These calculated values have been blurred a little, so none is exact.

According to approximate r2SCAN meta-GGA, the binding energy (positive if they attract) (Ti_Si(0) + F_i(+1) → Ti_Si–F_i(+1)) for the complex formed by a fluorine interstitial defect and a titanium substitutional on silicon in 4H-SiC equals about 1.2 eV.
Applied to a vacancy of O next to interstitial H in α-quartz GeO2 (P3121) (remark: v_O–H_i(+3) may not be converged), approximate HSE06 hybrid DFT gives the binding energy (positive if they attract) (Fermi level at the host's own trapped hole's level) as -0.09 eV.
Approximate PBE0 puts the binding energy (positive if they attract) (C_O(+3) + Nb_Hf(+1) → C_O–Nb_Hf(+4)) for the complex formed by a niobium substitutional on hafnium and a carbon substitutional on oxygen in m-HfO<sub>2</sub> at about -0.19 eV.
Checked the approximate PBE0 binding energy (positive if they attract) (Ca_Hf(-2) + Si_Hf(-1) → Ca_Hf–Si_Hf(-3)) for the complex formed by a silicon substitutional on hafnium and a calcium substitutional on hafnium in monoclinic HfO<sub>2</sub> (remark: some electrons of Ca_Hf–Si_Hf(-3) may be the host's own) and got 0.13 eV.
In approximate HSE06 hybrid DFT, the binding energy (positive if they attract) (F_O(0) + F_O(0) → F_O–F_O(0)) associated with the complex formed by a fluorine substitutional on oxygen and a fluorine substitutional on oxygen in baddeleyite (ZrO<sub>2</sub>) is 0.29 eV.
System: the complex formed by a titanium substitutional on aluminum and a gallium substitutional on aluminum in 2H-AlN; functional: approximate HSE06 hybrid DFT; binding energy (positive if they attract) (Ga_Al(0) + Ti_Al(0) → Ga_Al–Ti_Al(0)): -0.07 eV.
For a system consisting of the complex formed by a lithium interstitial defect and a magnesium substitutional on silicon in alpha-quartz SiO<sub>2</sub>, the approximate HSE06 hybrid DFT binding energy (positive if they attract) (Mg_Si(-2) + Li_i(+1) → Mg_Si–Li_i(-1)) is about 2.57 eV.
Checked the approximate HSE06 hybrid DFT binding energy (positive if they attract) (Na_Zn(-1) + S_O(+2) → Na_Zn–S_O(+1)) for Na on Zn's site next to S on O's site in wurtzite ZnO (P63mc) (remark: a level of Na_Zn may be missing; the host may rearrange around S_O(+2)) and got 1.58 eV.
According to approximate HSE06 hybrid DFT, the binding energy (positive if they attract) (Ge_Y(-1) + v_Y(-3) → Ge_Y–v_Y(-4)) for the complex formed by a vacant yttrium site and a germanium substitutional on yttrium in cubic Y<sub>2</sub>O<sub>3</sub> (#206) (remark: Ge_Y–v_Y(-4) may not be converged) equals -0.37 eV.
As for the complex formed by a hydrogen interstitial defect and a substitutional antimony atom in diamond cubic Si, the binding energy (positive if they attract) (Sb_Si(+1) + H_i(+1) → Sb_Si–H_i(+2)) with approximate r2SCAN meta-GGA comes out at -0.40 eV.
The binding energy (positive if they attract) (Ti_Mg(+2) + v_Mg(-1) → Ti_Mg–v_Mg(+1)) for the complex formed by a vacant magnesium site and a titanium substitutional on magnesium in periclase (MgO), according to approximate HSE06 hybrid DFT, is 1.24 eV.
In approximate HSE06 hybrid DFT, the binding energy (positive if they attract) (Sn_Ge(0) + v_Ge(-2) → Sn_Ge–v_Ge(-2)) associated with the complex formed by a vacant germanium site and a tin substitutional on germanium in zinc-blende Si<sub>0.5</sub>Ge<sub>0.5</sub> (ordered alloy) (remark: Sn_Ge–v_Ge(-2) can rearrange into a lower defect; Sn_Ge(0) can rearrange into a lower defect; v_Ge(-2) can rearrange into a lower defect) is about 0.47 eV.
According to approximate HSE06 hybrid DFT, the binding energy (positive if they attract) (Fermi level at mid-gap) for the complex formed by an oxygen interstitial defect and a boron substitutional on germanium in zinc-blende Si<sub>0.5</sub>Ge<sub>0.5</sub> (ordered alloy) equals 1.3 eV.
What does approximate PBE0 give for the binding energy (positive if they attract) (La_Hf(0) + Cu_i(+2) → La_Hf–Cu_i(+2)) of the complex formed by a copper interstitial defect and a lanthanum substitutional on hafnium in m-HfO<sub>2</sub>? about 1.32 eV.
The binding energy (positive if they attract) (Ca_Y(-1) + Hf_Y(+1) → Ca_Y–Hf_Y(0)) obtained with approximate r2SCAN meta-GGA for the complex formed by a hafnium substitutional on yttrium and a calcium substitutional on yttrium in C-type Y<sub>2</sub>O<sub>3</sub> is about 0.11 eV.
Approximate HSE06 hybrid DFT puts the binding energy (positive if they attract) (Y_Hf(-1) + Cu_i(+3) → Y_Hf–Cu_i(+2)) for the complex formed by a copper interstitial defect and an yttrium substitutional on hafnium in monoclinic HfO<sub>2</sub> at about 1.13 eV.
Going by approximate r2SCAN meta-GGA, the binding energy (positive if they attract) (B_Si(-1) + F_i(-1) → B_Si–F_i(-2)) for B on Si's site next to interstitial F in zinc-blende SiGe (F-43m, an ordered alloy) (remark: B_Si–F_i can rearrange into a lower defect; B_Si(-1) can rearrange into a lower defect; F_i can rearrange into a lower defect) should be -0.4 eV.
The binding energy (positive if they attract) (F_O(+1) + Ga_Sn(-1) → F_O–Ga_Sn(0)) obtained with approximate r2SCAN meta-GGA for F on O's site next to Ga on Sn's site in α-SnO (P4/nmm) is 0.82 eV.
